Estimated by a model fitted to DFT

compound & theory & remark & work of separation [J/m²] \\
\hline
C2/m TaSb2(10-1) on Fddd TiGe2(111) & ML-predicted r2SCAN+rVV10 & - & 1.4 \\
tetragonal Nb3B2 (100) grown on MgCu2-type HfMo2 (111) & ML-predicted r2SCAN+rVV10 & - & 5.1 \\
Ta(110) on Ni2B(112) (CuAl2 structure) & ML-predicted r2SCAN+rVV10 & this method has passed no lab check, and failed one on pairs that react & 5.1 \\
tetragonal TiH2 (112) grown on tetragonal Ta2B (101) & ML-predicted r2SCAN+rVV10 & - & 3.7 \\
P-3m1 TiTe2(0001) on R-3m RbLaSe2(11-20) & ML-predicted r2SCAN+rVV10 & this method failed a lab check: work of separation & 0.4 \\
tetragonal Zr2Ni (110) grown on monoclinic La2Si2O7 (001) & ML-predicted r2SCAN+rVV10 & this method failed a lab check: work of separation & 1.9 \\
cubic PdCu3 (100) grown on rhombohedral LiCoO2 (10-14) & ML-predicted r2SCAN+rVV10 & this method failed a lab check: work of separation & 1.7 \\
RuAl (110)/ZrN (001) stack & ML-predicted r2SCAN+rVV10 & this method has passed no lab check, and failed one on pairs that react & 3 \\